Properties predicted by machine learning for real and hypothetical materials (not first-principles results).

KTi3O(PO4)(P2O7)2 (Cm)
functional: ML-r2SCAN
maximum longitudinal piezoelectric modulus e: 0.42 C/m2

Rb3Lu(ScO3)2 (P-3m1)
functional: ML-r2SCAN shifted to the HSE06 gap
ordinary refractive index at 589 nm: 1.92

P6/mmm YSi2 (10-10) grown on Fd-3m CoAl2O4 (100)
functional: ML-r2SCAN+rVV10
shortest nearest-neighbour distance across the interface: 1.69 angstrom

Ca2SrNi4Ga2 (C2/m)
functional: ML-r2SCAN
product of resistivity and mean free path: 16.6 ×10⁻¹⁶ Ω m²

Ca12Cr14O33 (I-4)
functional: ML-r2SCAN shifted to the HSE06 gap
ideal solar conversion efficiency of a 0.5 micron thick PV cell without phonon-assisted absorption: 1.9 %

Zn2PtGa (Fmmm)
functional: ML-r2SCAN
CIELAB lightness L*: 80.3

C2/m TiO (001) grown on P63/mmc Ti2AlC (0001)
functional: ML-r2SCAN+rVV10
shortest nearest-neighbour distance across the interface: 2.15 angstrom

R-3m MgCN2 (01-12) grown on Fd-3m MgSc2S4 (110)
functional: ML-r2SCAN+rVV10
dipole potential step across the interface: -0.70 eV